Output of a DFT surrogate for known or invented materials

Q: What does ML-r2SCAN give for AlIrCoMn in F-43m, #216?
A: The K0 is 202 GPa.

Task: estimate the ML-r²SCAN+rVV10 result for P21/c As2Se3(010) on P63/mmc MoSe2(0001) (remark: this method failed a lab check).
Answer: work of separation per unit area 0.28 J m⁻²